# A fitted model's guesses

According to ML-DFT (r2SCAN), Np6InAgS12 (space group No. 14) has a vib. free energy (298 K) of -27 meV per atom.